Surrogate-model predictions

formula  theory  remark  work of separation [J/m²]
Ga(010) bonded to MoC(10−11) (tungsten carbide type)  ML-predicted r2SCAN+rVV10  this method has passed no lab check, and failed one on pairs that react  2.85
Au(111) bonded to V-terminated V2AlC(0001) (211 MAX type)  ML-predicted r2SCAN+rVV10  this method has passed no lab check, and failed one on pairs that react  4.22
trigonal Ta2C(01-11) on a rhombohedral SbI3(0001) substrate  ML-predicted r2SCAN+rVV10  this method failed a lab check: work of separation  1.08
cubic HfN(100) on an orthorhombic Cu2SnTe3(010) substrate  ML-predicted r2SCAN+rVV10  -  1.18
P6/mmm MgB2(0001) on Fd-3m TiW(111) [bcc (111)]  ML-predicted r2SCAN+rVV10  -  6
tetragonal InPS4(100) on an olivine-type BeAl2O4(100) substrate  ML-predicted r2SCAN+rVV10  -  0.56
Pt(001) bonded to Ta2O5(110) (B-type pentoxide type)  ML-predicted r2SCAN+rVV10  this method failed a lab check: a work of adhesion's change between two substrates  1.2
brownmillerite Ba2In2O5(100) on a β-PbF2(110) substrate  ML-predicted r2SCAN+rVV10  -  1.47
cubic Fe4N(110) on a rutile RuO2(100) substrate  ML-predicted r2SCAN+rVV10  -  3.9
P63/mmc Nb2AlC(10-10) on P21/m Pt6Si5(001)  ML-predicted r2SCAN+rVV10  -  2.66
cubic RbBr(110) on a perovskite NdScO3(100) substrate  ML-predicted r2SCAN+rVV10  -  0.56
Al3Sc(111) bonded to SrO(001) (rock salt type)  ML-predicted r2SCAN+rVV10  this method failed a lab check: a work of adhesion's change between two substrates  0.79
rhombohedral RbTmO2(10-14) on a SiO2(100) (I-42d) substrate  ML-predicted r2SCAN+rVV10  -  1.76
Pm-3m NbIr3(111) on I4/mmm Na2HgO2(110)  ML-predicted r2SCAN+rVV10  this method failed a lab check: work of separation  2.27
tetragonal MnIr(101) on an orthorhombic Cu3Sn(100) substrate  ML-predicted r2SCAN+rVV10  -  3.43
cubic YPd3(111) on a cubic SrMg(110) substrate  ML-predicted r2SCAN+rVV10  -  2.15
α-Th(110) on a cubic AcH2(110) substrate  ML-predicted r2SCAN+rVV10  -  1.46
cubic Mo3Ge(100) on a bcc Nb(100) substrate  ML-predicted r2SCAN+rVV10  -  4.61
tetragonal WSi2(110) on a bcc Na(111) substrate  ML-predicted r2SCAN+rVV10  -  1.36
CuZn(110) bonded to MoO2(010) (tugarinovite type)  ML-predicted r2SCAN+rVV10  this method has passed no lab check, and failed one on pairs that react  0.9
cubic AcH2(110) on a cubic SrTl(100) substrate  ML-predicted r2SCAN+rVV10  -  1.25
I4/mcm Fe2B(001) on Pm-3n Nb3Sn(110)  ML-predicted r2SCAN+rVV10  -  4.62
hexagonal Hf(10-10) on a hexagonal TiB2(10-12) substrate  ML-predicted r2SCAN+rVV10  -  4.64
monoclinic Ir4Si5(001) on a cubic LaPd3(110) substrate  ML-predicted r2SCAN+rVV10  -  3.74